Estimates, from a fitted model

For each compound: ML-estimated highest optical mode frequency [cm⁻¹]; ML-estimated atomic volume Ω [Å³]; ML-estimated Young's modulus [GPa]
AgDy2SbS5 = 328, 22.4, 70
K2CF6 = 1116, 14.66, 19
Ba2AsCl = 173, 36.3, 42
K2La2Zr3O10 = 766, 14.90, 160
Ag3Te4 = 164, 27.1, 31
MnTa [P2_13] = 263, 14.31, 290
Ta6CsBr11 = 255, 28.5, 25
Ba2Na2Si6O15 = 1170, 14.18, 80
Sn3AgNi4Y = 265, 17.26, 130
TaLaSr2N4 = 822, 17.65, 110
CuPt2Cl = 236, 16.87, 75
CoCSeH4O = 3272, 11.09, 28
PdRb2N2 = 1132, 22.8, 38
MnPdO2 = 646, 11.77, 140
W2MnNaO8 = 948, 12.07, 110
NiS1.41Se0.59 = 447, 16.27, 130
CuNaN2 = 1399, 13.92, 54
Sc4As2O11 = 937, 12.36, 170
CdK3H5 = 1217, 19.07, 28
K2Ge2Ir = 339, 27.1, 44
Mn0.9Fe0.1CO3 = 1452, 10.37, 110
FeCsGeBrF13 = 736, 16.35, 25
La0.52Yb0.48H3 = 1632, 10.51, 90
NaGaS2 [Pna21] = 388, 22.5, 37